| compound | theory | remark | ideal work of separation [J/m^2] |
|---|---|---|---|
| CdSe(100) [F-43m]/Nb(100) [Im-3m] junction | ML-r2SCAN+rVV10 | this method failed a lab check | 2.81 |
| I-43d Sc4C3(110) on F-43m CdSe(110) | ML-r2SCAN+rVV10 | this method failed a lab check | 1.92 |